ML estimates for known or invented materials (not simulated directly):

Within ML-r2SCAN, Y2Ti3O9 [P21/m] is found to have an electron effective mass of 1.62 m_0.
Ba6SnO8 [Fm-3m] was studied in ML-r2SCAN, where its electron effective mass equals 0.44 m_0.
Within ML-r2SCAN+rVV10, ScGePO6 [P4_2nm] is found to have an electron effective mass of 0.88 m_0.
Cs7ErAlSnSb2As3 [P-1] was studied in ML-r2SCAN+rVV10, where its electron effective mass equals 0.76 m_0.
Within ML-HSE06 with spin-orbit coupling where it matters, over all directions, KSnI3 [Cmcm] is found to have an electron effective mass of 0.37 m_0.
Rb3I2Cl [P-3m1] was studied in ML-r2SCAN+rVV10, where its electron effective mass equals 0.38 m_0.
Within ML-r2SCAN+rVV10, C6H14CuTi2O5 [C2/c] is found to have an electron effective mass of 21.5 m_0.
Tb3Al2Ag3W8Se22 [P4/mmm] was studied in ML-r2SCAN, where its electron effective mass equals 0.71 m_0.